Task: estimate the ML-DD-r2SCANH with spin-orbit coupling result for monoclinic C$_{15}$H$_{19}$NO$_{4}$S (P2$_{1}$).
Answer: estimated bandgap 6.89 eV

Q: What does ML-hybrid DFT (HSE06) give for CuP4Se3Cl (P21/c)?
A: The estimated bandgap is 2.49 eV.

Q: What does ML-hybrid DFT (HSE06) give for monoclinic SnBaSiS$_{4}$ (P2$_{1}$/m)?
A: The estimated bandgap is 2.95 eV.

Q: What does ML-hybrid DFT (HSE06) give for KNa2DyI6 (C2) (remark: 4f levels left out)?
A: The estimated bandgap is 4.45 eV.

Q: What does ML-DD-RSH-CAM with spin-orbit coupling give for hexagonal LaCsO$_{2}$ (P6$_{3}$/mmc)?
A: The estimated bandgap is 5.51 eV.

Q: What does ML-GW (G0W0 from r2SCAN) give for cubic Li$_{2}$Te (Fm-3m)?
A: The estimated bandgap is 4.29 eV.

Task: estimate the ML-hybrid DFT (HSE06) result for Cs2KSn2Cl7 (I4/mmm).
Answer: estimated bandgap 1.84 eV

Q: What does ML-hybrid DFT (HSE06) give for orthorhombic CoRb$_{2}$Br$_{5}$ (Imm2)?
A: The estimated bandgap is 1.38 eV.

Task: estimate the ML-HSEsol result for monoclinic In$_{16}$Se$_{7}$S$_{16}$Br (Pm).
Answer: estimated bandgap 1.59 eV

Q: What does ML-hybrid DFT (HSE06) give for TlBi7Ge6O24 (R3)?
A: The estimated bandgap is 3.75 eV.

Task: estimate the ML-hybrid DFT (HSE06) result for CaCO3·H2O (Cmcm).
Answer: estimated bandgap 6.58 eV

Task: estimate the ML-hybrid DFT (HSE06) result for rhombohedral YCe$_{2}$Na$_{3}$S$_{6}$ (R3m).
Answer: estimated bandgap 2.91 eV

Task: estimate the ML-hybrid DFT (HSE06) result for Y3InN4 (R-3m).
Answer: estimated bandgap 2.27 eV

Q: What does ML-hybrid DFT (HSE06) give for trigonal ordered Sn$_{0.0625}$Si$_{0.9375}$F$_{4}$ (P312)?
A: The estimated bandgap is 8.01 eV.

Task: estimate the ML-hybrid DFT (HSE06) result for C13H14O3Br2 (P21).
Answer: estimated bandgap 4.54 eV

Q: What does ML-GW (G0W0 from r2SCAN) give for Sc3NO3 (C2)?
A: The estimated bandgap is 3.67 eV.